Calculated results with some random noise added

| crystal | symmetry | system | functional | remark | result |
|---|---|---|---|---|---|
| HfO2 | Pca21 | 1NN complex of a single Si atom replacing Hf with substitutional Ti on the Hf site | approximate HSE06 | the host may rearrange around Si_Hf–Ti_Hf(+2) | +2/+1 level, VBM-referenced 0.62 eV |
| α-Al2O3 | - | Y substituting for Al immediately neighbouring N substituting for O | approximate HSE06 | - | E(0/-1) − E_VBM 2.86 eV |